amorphous B2O3-HfO2-La2O3-SiO2 (28.6 mol% HfO2, 12.7 mol% SiO2 and 8.7 mol% La2O3, balance B2O3) by ML-r2SCAN with HSE06's shift (remark: a learned potential made the glass; this method failed a lab check) → predicted band gap energy by the Tauc method 6.47 eV